All results below come from a machine-learned surrogate that estimates what the named method would give; none is a calculation or measurement. Some random noise has been added.

For the solute segregation energy (energy with the dopant at its preferred interface site less that with it in the semiconductor) for the YGe/Si(111) heterointerface hosting iron at an interstitial site (remark: an idealized interface), the estimated DFT (r2SCAN) value is about -1.4 eV.
In the case of substitutional phosphorus at the interface of Ge(100) with an overlayer of Ir (fcc) (remark: an idealized interface), the segregation energy (final minus initial energy as the dopant leaves the semiconductor interior for the best interface site) from estimated DFT (r2SCAN) is -1.18 eV.
The estimated DFT (r2SCAN) prediction for the interface segregation energy (lowest-energy interface site minus semiconductor bulk site) of an interstitial boron atom at an interface site in the Y$_5$Ge$_3$/Si(111) stack (remark: an idealized interface) is about -3.5 eV.
Estimated DFT (r2SCAN) segregation energy (dopant energy at the best interface site minus that inside the semiconductor) for sulfur on a host lattice site located at the Si(100)/Nb (bcc) boundary (remark: an idealized interface): -2.1 eV.
With exchange and correlation described by estimated DFT (r2SCAN), the segregation energy (negative when the best interface site is more stable than a site inside the semiconductor) for substitutional silicon at the junction of a-Ga$_2$O$_3$ and Ge(100) (remark: an idealized interface; a learned potential made the glass) is about -2.0 eV.
The table lists the estimated DFT (r2SCAN) minimum segregation energy (interface minus semiconductor interior, at the most favourable site) for a substitutional bismuth atom in the interfacial region of PtSn$_2$ (relaxed from COD 1539835)/Si(100) (remark: an idealized interface) as -1.0 eV.
The minimum segregation energy (interface minus semiconductor interior, at the most favourable site) for a single oxygen interstitial located at the Ge(100)/a-Tm$_{0.9}$Zn$_{0.1}$O$_{1.45}$ boundary (remark: an idealized interface; a learned potential made the glass), according to estimated DFT (r2SCAN), is -1.02 eV.
Note that the estimated DFT (r2SCAN) interface segregation energy (referenced to the dopant inside the semiconductor, negative if the best interface site attracts it) for an interstitial cobalt atom at the junction of Fe$_3$Si and Si(111) (remark: an idealized interface) is -3.4 eV.
For a system consisting of selenium substituting for Si at the interface between YRh$_5$ and Si(110) (remark: an idealized interface), the estimated DFT (r2SCAN) bulk-to-interface transfer energy (dopant energy at the best interface site minus that in the semiconductor) is -3.2 eV.
The estimated DFT (r2SCAN) functional places the solute segregation energy (energy with the dopant at its preferred interface site less that with it in the semiconductor) for an extra sodium atom between lattice sites at the interface that Si(100) forms with NiSb (remark: an idealized interface) at -1.48 eV.
Entry for substitutional gallium sitting between the Nb$_3$In (relaxed from COD 1538629) film and the Si(111) surface (remark: an idealized interface): estimated DFT (r2SCAN) segregation energy per atom (most stable interface position minus a position inside the semiconductor) = -0.8 eV.
Turning to one gold atom in an interstitial position at the junction of OsO$_2$ and SiGe(100) (remark: an idealized interface), the estimated DFT (r2SCAN) segregation energy (best interface site versus semiconductor bulk, negative values favour pile-up) amounts to -3.11 eV.
Question: For the P_Si substitutional defect at the interface between Yb and Si(110) (remark: an idealized interface), what is the dopant segregation energy (best interface site relative to the semiconductor interior, negative if the interface is preferred) in estimated DFT (r2SCAN)? Answer: -1.2 eV.
Estimated energy of segregation (dopant at the optimal interface site minus dopant in the semiconductor) for niobium at an interstitial site at the Ge(110) face beneath a layer of TiSi$_2$ (remark: an idealized interface) (estimated DFT (r2SCAN)): -3.32 eV.
